# Neural-network predictions for known or invented materials (not simulated directly)

## Al2Tl3SCl13 (space group P1, #1), (01-1)-oriented surface, from the bulk band edges
ML-r2SCAN+rVV10 results
ionization potential: 7.62 eV

## K3BeF5 (space group I-42m, #121), (102)-oriented surface, from the bulk band edges
ML-HSE06 results
ionization potential: 8.00 eV